Surrogate-model predictions

## P-6m2 MoP(10-11) on P63/mmc MoSe2(0001)
surrogate r²SCAN+rVV10 results
remark: this method failed a lab check: work of separation
ideal work of separation: 0.93 J m-2

## AlB2-type YSi₂(112̄0) on a hexagonal PbI₂(0001) [4H polytype] substrate
surrogate r²SCAN+rVV10 results
remark: this method failed a lab check: work of separation
ideal work of separation: 0.34 J m-2

## BaO-ended BaTiO₃(001)/Pt₃Sn(111) interface
surrogate r²SCAN+rVV10 results
remark: this method failed a lab check: a work of adhesion's change between two substrates
ideal work of separation: 0.86 J m-2

## AlB2-type YSi₂(112̄0) on a cubic ZnSe(111)B substrate
surrogate r²SCAN+rVV10 results
remark: this method failed a lab check: work of separation
ideal work of separation: 1.19 J m-2

## fcc Pt(100) on a tetragonal Zr₃Ge(100) substrate
surrogate r²SCAN+rVV10 results
ideal work of separation: 5.67 J m-2

## NbN(110)/Nb(110) interface
surrogate r²SCAN+rVV10 results
remark: this method has passed no lab check, and failed one on pairs that react
ideal work of separation: 4.13 J m-2

## Mo-ended SrMoO₃(001)/Sc(0001) interface
surrogate r²SCAN+rVV10 results
remark: this method has passed no lab check, and failed one on pairs that react
ideal work of separation: 3.42 J m-2

## D0a TaNi₃(010) on a cubic LaPd₃(110) substrate
surrogate r²SCAN+rVV10 results
ideal work of separation: 4.02 J m-2